Approximate values from a learned model for materials that may not exist.

| Crystal | Space group | Case | Theory | Remark | Result |
|---|---|---|---|---|---|
| CsAuO | Cmcm, no. 63 | - | ML-r2SCAN and r2SCAN+rVV10 | - | static dielectric constant 7.2 |
| cubic MgPd (111)/perovskite neodymium scandate (100) | - | - | ML-r2SCAN+rVV10 | this method failed a lab check | work of separation 1.45 J/m² |
| gallium nitride channel with an a-Mg$_{0.7}$Ta$_{0.3}$O$_{1.45}$ dielectric | - | - | ML-r2SCAN with hybrid band edges | a learned potential made the glass; this method failed a lab check | electron barrier 1.63 eV |
| amorphous Hf61La28Ta11 oxide | - | - | ML-r2SCAN+rVV10 | a learned potential made the glass | Young's modulus 117 GPa |
| SrGe$_{2}$As$_{2}$ | Pnma, no. 62 | As vacancy (VAs) | ML-DD-RSH-CAM | further charges may be stable | transition level above valence band (+1/0) 0.20 eV |
| BeZrI$_{6}$ | Cm, no. 8 | - | ML-r²SCAN | - | electronic permittivity by r2SCAN 4.53 |
| Ag$_{2}$Cl$_{2}$F | Cc, no. 9 | - | ML-r2SCAN, quasi-harmonic to first order | - | mean linear thermal expansion at 300 K by r2SCAN 20.5 10⁻⁶/K |
| Al$_{5}$Ga$_{3}$Ag$_{16}$GeRu$_{2}$ | Cmcm, no. 63 | - | ML-r²SCAN | - | shear modulus 35.9 GPa |
| Fm-3m Xe(110) on P4/nmm SnO(001) | - | - | ML-r2SCAN+rVV10 with HSE06 band edges | - | valence offset (film less substrate) -3.86 eV |
| Hf$_{2}$Ag$_{3}$In$_{2}$ | C2/m, no. 12 | - | ML-r²SCAN | - | predicted band gap 0.00 eV |
| Tl$_{2}$PtCu$_{4}$S$_{8}$ | P$\bar{1}$, no. 2 | (10$\bar{1}$) surface | ML-r2SCAN+rVV10 | - | surface energy 0.43 J/m2 |
| Rb2LiPCl6 | Fm-3m | - | ML-r2SCAN+rVV10 | - | electron effective mass 0.59 m_e |
| amorphous Ge8Se54Al38 | - | - | ML-r2SCAN+rVV10 | a learned potential made the glass | formation energy -0.73 eV/atom |
| BaMg$_{2}$SnGa | R$\bar{3}$m, no. 166 | - | ML-r²SCAN | - | formation energy -0.44 eV/atom |
| BaSn$_{0.5}$Zr$_{0.5}$O$_{3}$/Na$_{0.5}$K$_{0.5}$NbO$_{3}$ heterostructure on PbSnO$_{3}$(001) | - | - | an ML model of a dielectric-dependent hybrid + SOC | this method failed a lab check | electron barrier from the first layer into the second -3.22 eV |
| Ti$_{3}$PdRu$_{7}$C$_{3}$ | P6$_{3}$/mmc, no. 194 | - | ML-r²SCAN | - | plasma frequency 3.00 eV |